ML-DFT-r2SCAN gives BeAl8ZnO14 (Aea2) an electronic part of the relative permittivity (εel) of 3.01.